Machine-learning estimates, not calculations

Compound & Space group & System & Theory & Remark & Result \\
\hline
HfO2 & P21/c & Te migration by the interstitial mechanism, monoclinic, charge +2 & surrogate r2SCAN meta-GGA & - & migration barrier 2.52 eV \\
diamond-cubic carbon & Fd$\bar{3}$m & zinc hopping between interstitial positions, q = 0 & ML-predicted r2SCAN meta-GGA & - & migration barrier 1.24 eV \\
GaSb & F-43m & Ag migration by the vacancy mechanism, zinc-blende, on Ga's site, paired with a vacancy of Ga, charge +1 & estimated r2SCAN meta-GGA & - & migration barrier 1.35 eV \\
aluminum nitride & - & barium substitutional on aluminum adjacent to a beryllium substitutional on aluminum & surrogate HSE06 hybrid DFT & - & pair binding energy (> 0 is attractive) for Fermi level in the middle of the gap -0.02 eV \\
hexagonal La2O3 & P-3m1 & N on O's site next to Sn on La's site & ML-HSE06 hybrid DFT & - & pair binding energy (> 0 is attractive) for N$_\text{O}$ (q = +5) + Sn$_\text{La}$ (q = +1) -> (N$_\text{O}$-Sn$_\text{La}$) (q = +6) 0.55 eV \\
theta-aluminum oxide & - & phosphorus substitutional on oxygen adjacent to a silicon substitutional on aluminum & ML-HSE06 hybrid DFT & shallow levels aren't counted & trap level E$_{t}$ − E$_{v}$ (2+/4+) 0.78 eV \\
rutile SnO2 & P42/mnm & C on Sn's site next to a vacancy of Sn & ML-estimated HSE06 hybrid DFT & - & pair binding energy (> 0 is attractive) for C$_\text{Sn}$ (q = +1) + Vac$_\text{Sn}$ (q = 0) -> (C$_\text{Sn}$-Vac$_\text{Sn}$) (q = +1) 1.8 eV \\
4H-silicon carbide & - & germanium substitutional on silicon adjacent to a tungsten substitutional on carbon & ML-predicted HSE06 hybrid DFT & - & pair binding energy (> 0 is attractive) for Ge$_\text{Si}$ (q = 0) + W$_\text{C}$ (q = 0) -> (Ge$_\text{Si}$-W$_\text{C}$) (q = 0) 0.11 eV \\
zinc-blende ZnS & F-43m & La on Zn's site next to a vacancy of Zn & ML-HSE06 hybrid DFT & shallow levels aren't counted & trap level E$_{t}$ − E$_{v}$ (1-/1+) 0.67 eV \\
β-gallium(III) oxide & C2/m & molybdenum substitutional on gallium adjacent to the hydrogen interstitial & ML-estimated HSE06 hybrid DFT & shallow levels aren't counted & trap level E$_{t}$ − E$_{v}$ (1+/2+) 2.72 eV \\
IGZO & P2/m & hydrogen interstitial adjacent to the nitrogen interstitial, an ordered alloy & estimated HSE06 hybrid DFT & shallow levels aren't counted & trap level E$_{t}$ − E$_{v}$ (0/1+) 1.36 eV \\
gallium phosphide & - & indium substitutional on gallium adjacent to a phosphorus vacancy defect & surrogate HSE06 hybrid DFT & - & pair binding energy (> 0 is attractive) for Fermi level at the conduction band minimum 0.65 eV \\
gallium arsenide & - & lanthanum substitutional on gallium adjacent to interstitial gallium & surrogate HSE06 hybrid DFT & - & pair binding energy (> 0 is attractive) for La$_\text{Ga}$ (q = 0) + Ga$_\text{i}$ (q = +1) -> (La$_\text{Ga}$-Ga$_\text{i}$) (q = +1) 0.29 eV \\
gallium nitride & - & yttrium substitutional on gallium adjacent to interstitial gallium & ML-predicted HSE06 hybrid DFT & - & pair binding energy (> 0 is attractive) for neutral pair from neutral constituents 0.36 eV \\
rutile GeO2 & P42/mnm & Fe on Ge's site next to Si on Ge's site & surrogate HSE06 hybrid DFT & - & pair binding energy (> 0 is attractive) for Fe$_\text{Ge}$ (q = -1) + Si$_\text{Ge}$ (q = 0) -> (Fe$_\text{Ge}$-Si$_\text{Ge}$) (q = -1) 0.1 eV \\
low quartz (silica) & - & carbon substitutional on silicon adjacent to a copper substitutional on silicon & surrogate HSE06 hybrid DFT & - & pair binding energy (> 0 is attractive) for C$_\text{Si}$ (q = 0) + Cu$_\text{Si}$ (q = 0) -> (C$_\text{Si}$-Cu$_\text{Si}$) (q = 0) 1.36 eV \\
HfZrO4 & Pc & P migration by the interstitial mechanism, ordered ferroelectric, charge +3 & ML-predicted r2SCAN meta-GGA & - & migration barrier 1.45 eV \\
2H-molybdenum disulphide & - & lithium substitutional on molybdenum adjacent to a phosphorus substitutional on molybdenum & surrogate HSE06 hybrid DFT & shallow levels aren't counted & trap depth E$_{c}$ − E$_{t}$ (3-/2-) 0.29 eV \\
germanium & - & tin on a lattice site adjacent to the nickel interstitial & ML-estimated HSE06 hybrid DFT & - & pair binding energy (> 0 is attractive) for neutral pair from neutral constituents -0.03 eV \\
h-BN & P63/mmc & Se on N's site next to interstitial Mn & surrogate HSE06 hybrid DFT & - & pair binding energy (> 0 is attractive) for neutral pair from neutral constituents 1.53 eV \\
silicon & - & phosphorus on a lattice site adjacent to interstitial silicon & ML-estimated HSE06 hybrid DFT & - & pair binding energy (> 0 is attractive) for P$_\text{Si}$ (q = +1) + Si$_\text{i}$ (q = +2) -> (P$_\text{Si}$-Si$_\text{i}$) (q = +3) -0.72 eV \\
zinc oxide & - & silver substitutional on zinc adjacent to an oxygen vacancy defect & ML-HSE06 hybrid DFT & shallow levels aren't counted & trap level E$_{t}$ − E$_{v}$ (1+/2+) 0.17 eV \\
fluorite-type calcium fluoride & Fm$\bar{3}$m & diffusion of the As$_\text{F}$-Vac$_\text{F}$ complex, q = -1 & ML-predicted r2SCAN meta-GGA & - & migration barrier 2.23 eV \\
HfSiO4 & I41/amd & Mg on Si's site next to Sn on Hf's site & ML-estimated HSE06 hybrid DFT & - & pair binding energy (> 0 is attractive) for Mg$_\text{Si}$ (q = -2) + Sn$_\text{Hf}$ (q = 0) -> (Mg$_\text{Si}$-Sn$_\text{Hf}$) (q = -2) 0.34 eV \\
Si2N2O & Cmc21 & N on O's site next to a vacancy of N & estimated HSE06 hybrid DFT & shallow levels aren't counted & trap level E$_{t}$ − E$_{v}$ (1-/0) 3.96 eV \\
monoclinic zirconium dioxide & P2$_{1}$/c & gallium substitutional on oxygen adjacent to a strontium substitutional on zirconium & ML-predicted HSE06 hybrid DFT & shallow levels aren't counted & trap level E$_{t}$ − E$_{v}$ (4-/3-) 4.64 eV \\
zinc-blende SiGe & F$\bar{4}$3m & scandium substitutional on silicon adjacent to a silicon vacancy defect, an ordered alloy & ML-HSE06 hybrid DFT & shallow levels aren't counted & trap level E$_{t}$ − E$_{v}$ (0/1+) 0.06 eV \\
zinc telluride & - & diffusion of the C$_\text{Te}$-Vac$_\text{Te}$ complex, q = +2 & ML-HSE06 hybrid DFT & - & migration barrier 1.71 eV \\
iridium & - & diffusion of the B$_\text{Ir}$-Vac$_\text{Ir}$ complex & ML-r2SCAN meta-GGA & - & migration barrier 1.73 eV \\
magnesium oxide & - & sulfur substitutional on oxygen adjacent to a zirconium substitutional on magnesium & estimated HSE06 hybrid DFT & - & pair binding energy (> 0 is attractive) for S$_\text{O}$ (q = 0) + Zr$_\text{Mg}$ (q = +1) -> (S$_\text{O}$-Zr$_\text{Mg}$) (q = +1) 0.23 eV \\
CuAu-I ordered InGaAs2 & P-4m2 & Ca on In's site next to Sn on Ga's site, an ordered alloy & ML-HSE06 hybrid DFT & - & pair binding energy (> 0 is attractive) for Ca$_\text{In}$ (q = -1) + Sn$_\text{Ga}$ (q = +1) -> (Ca$_\text{In}$-Sn$_\text{Ga}$) (q = 0) 0.23 eV \\